Note: every value here is a machine-learned estimate of the named method's result; none was calculated or measured. Some random noise has been added.

Within estimated r2SCAN, the dopant segregation energy (positive if the dopant prefers the semiconductor interior to every interface site) for the F_i defect in the interfacial region of LaGe/Si(001) (remark: an idealized interface) comes to about -4.12 eV.
What does estimated r2SCAN give for the segregation energy (energy change on moving the dopant from inside the semiconductor to its most stable interface site) of one Zn atom in an interstitial position at the SiGe(001) face beneath a layer of Ir2Si (remark: an idealized interface)? -2.2 eV.
Result for substitutional Te on the Si site at the boundary between Si(111) and a film of Ni2B (relaxed from COD 1511265) (remark: an idealized interface), estimated r2SCAN level, best-site segregation energy: about -1.0 eV.
Result for C substituting for Si at the Au2Ga/Si(001) interface (remark: an idealized interface), estimated r2SCAN level, bulk-to-interface transfer energy (dopant energy at the best interface site minus that in the semiconductor): -0.9 eV.
Note on Pt2Ge on Si(111) with a substitutional Te atom at the interface (remark: an idealized interface): segregation energy (best interface site versus semiconductor bulk, negative values favour pile-up) with estimated r2SCAN is -1.7 eV.
Estimated r2SCAN dopant segregation energy (best interface site relative to the semiconductor interior, negative if the interface is preferred) for the Zr2Rh (relaxed from COD 1524522)/Ge(111) interface with a single Au interstitial (remark: an idealized interface): -2.99 eV.
Next is an interface between Hf5Si3 and Si(111) containing Te substituting for Si (remark: an idealized interface), where estimated r2SCAN puts the segregation energy (negative when the best interface site is more stable than a site inside the semiconductor) at -1.9 eV.
Estimated r2SCAN segregation energy (best interface site versus semiconductor bulk, negative values favour pile-up) for Mn at an interstitial site where amorphous Dy2O3 meets SiGe(001) (remark: an idealized interface; a learned potential made the glass): -4.6 eV.
Estimated r2SCAN predicts the segregation energy (final minus initial energy as the dopant leaves the semiconductor interior for the best interface site) for an interstitial Ni atom in the interfacial region of EuSi2/Si(110) (remark: an idealized interface) to be -2.05 eV.
The value we adopt for the estimated r2SCAN solute segregation energy (energy with the dopant at its preferred interface site less that with it in the semiconductor) of O at an interstitial site at an interface site in the Hf/Si(110) stack (remark: an idealized interface) is about -2.1 eV.
Going by estimated r2SCAN, the dopant segregation energy (positive if the dopant prefers the semiconductor interior to every interface site) for Ti2N (relaxed from COD 1100031) on Ge(001) with a single Si atom replacing Ge at the interface (remark: an idealized interface) should be -0.2 eV.
With the estimated r2SCAN functional, the interfacial dopant segregation energy for Sb substituting for Si where Pb meets Si(111) (remark: an idealized interface) works out to -1.20 eV.
Applied to an interstitial vanadium atom at the interface between Yb and Si(111) (remark: an idealized interface), estimated r2SCAN gives the dopant segregation energy (best interface site relative to the semiconductor interior, negative if the interface is preferred) as -1.4 eV.
